These calculated values have been blurred a little, so none is exact

| Formula | Space group | System | Theory | Result |
|---|---|---|---|---|
| wurtzite AlN | - | Si on Al's site next to a vacancy of N | approximate HSE06 | +2/+1 transition level relative to the CBM (downward) 2.38 eV |
| BN | F-43m | Be_B-Mg_B complex | approximate HSE06 | transition level below conduction band (-1/-2) 3.72 eV |